YIn7P8 (P-4m2); ML-r²SCANh; optical dielectric constant 9